Rough figures, taken from calculations and perturbed at random

* monoclinic HfO₂, Sn-for-Hf substitution complexed with a missing Hf atom: approximate HSE (remark: the host may rearrange around Sn_Hf–v_Hf(0); Sn_Hf–v_Hf can rearrange into a lower defect; v_Hf(+1) can rearrange into a lower defect; the host may rearrange around v_Hf(+1); a lower state of v_Hf(+1) may be missing) Eb for Fermi level at the host's own trapped hole's level (positive if bound) -1.24 eV